These notes report only estimates from a machine-learned model of what the named methods would give, not calculations or measurements. Some random noise has been added.

For the Zr interstitial and the In_Ge substitutional defect side by side in SiGe, ordered as zinc blende (the real alloy is random) (remark: all defects neutral), the pairwise binding energy at the ML-estimated HSE06 level of theory is about 2.05 eV.
Density functional theory with ML-estimated HSE06 puts the complex binding energy (sum of the two neutral formation energies minus that of the neutral pair) for SiGe, ordered as zinc blende (the real alloy is random) with interstitial Zn sitting right next to a single H atom replacing Si at 3.9 eV.
Result for an extra Mo atom between lattice sites with Pd occupying one Ge site as its nearest neighbour in Ge (Fd-3m), ML-estimated HSE06 level, neutral binding energy (referenced to the two isolated neutral defects, positive if pairing is favoured): 1.8 eV.
For the Au_i defect adjacent to a single Na atom replacing Ge in Ge (remark: all defects neutral), the defect-pair binding energy expected from ML-estimated HSE06 is 3.2 eV.
At the ML-estimated HSE06 level, the neutral-pair binding energy for interstitial F with substitutional S on the Ge site as its nearest neighbour in germanium is 1.74 eV.
Note on Si (Fd-3m) containing one Li atom in place of a host Si atom and one Ru atom in an interstitial position as nearest neighbours: defect binding energy (pair and separate parts all uncharged, positive means bound) with ML-estimated HSE06 is about 2.7 eV.
Going by ML-estimated HSE06, the pairwise binding energy for the first-neighbour pair formed by the Be-on-Si substitution and one Zr atom in an interstitial position in SiGe, ordered as zinc blende (the real alloy is random) (remark: all defects neutral) should be about 2.53 eV.
Entry for a vacant site bordered by one P and three Be in substitutional positions in Ge (remark: all defects neutral): ML-estimated HSE06 cumulative binding energy = 3.2 eV.
Using ML-estimated HSE06, we find that the complex binding energy (sum of the two neutral formation energies minus that of the neutral pair) for Li occupying one Si site as a nearest neighbour of the Cr interstitial in SiGe is 2.48 eV.
In this work, the interstitial detachment energy (cost of moving the added interstitial far from the cluster, all species neutral) for a single vanadium interstitial held at a vacancy decorated with three Mg on adjacent substitutional sites in Si at the ML-estimated HSE06 level is 1.9 eV.
Checked the ML-estimated HSE06 neutral binding energy (referenced to the two isolated neutral defects, positive if pairing is favoured) for Sb at a site normally held by Si with Sb at a site normally held by Ge as its nearest neighbour in SiGe (F-43m) and got about 0.2 eV.
The entry for a single Au atom replacing Si as a nearest neighbour of one Na atom in an interstitial position in SiGe records the ML-estimated HSE06 association energy (energy released on pairing, with all species neutral) as 1.7 eV.
Using ML-estimated HSE06, we find that the neutral binding energy (referenced to the two isolated neutral defects, positive if pairing is favoured) for the Ta interstitial paired with Bi occupying one Si site at nearest-neighbour distance in SiGe (F-43m) is -0.31 eV.
The table lists the ML-estimated HSE06 pair binding strength (energy by which the neutral pair lies below its separate neutral constituents) for the Br-on-Ge substitution directly beside La substituting for Si in SiGe as 3.89 eV.
In ML-estimated HSE06, the pair binding energy associated with an interstitial Cr atom directly beside a substitutional Zn atom in Ge (Fd-3m) (remark: all defects neutral) is 1.53 eV.
